Approximate values: calculated results with some random noise added.

For the E(4+/2+) - E_VBM of N substituting for O (NO) in cubic yttrium oxide (Ia-3, #206), approximate PBE0 yields 1.38 eV.
The short answer is that the approximate PBE0 E(3+/+) - E_VBM for Mg substituting for Si neighboring Si on the N site (MgSi–SiN) in β-silicon nitride is 2.35 eV.
For the E(3-/4-) - E_VBM of Zn substituting for Ga neighboring a vacancy on the Ga sublattice (ZnGa–VGa) in gallium arsenide (remark: Zn_Ga–v_Ga can rearrange into a lower defect), approximate HSE yields 1.03 eV.
Within approximate HSE, the E(+/-) - E_VBM for N substituting for P neighboring a vacancy on the P sublattice (NP–VP) in indium phosphide comes to 1.2 eV.
